Estimated by a model fitted to DFT

| compound | space group | system | functional | remark | result |
|---|---|---|---|---|---|
| o-HfO₂ | Pca2₁, orthorhombic | La substitutional on Hf paired with a Lu substitutional on Hf | ML-estimated HSE | shallow levels aren't counted | transition level above valence band (0/-2) 1.09 eV |
| 4H-SiC | - | S substitutional on C paired with a Ni interstitial defect | ML-HSE | - | binding energy (positive if they attract) (between neutral defects) 1.01 eV |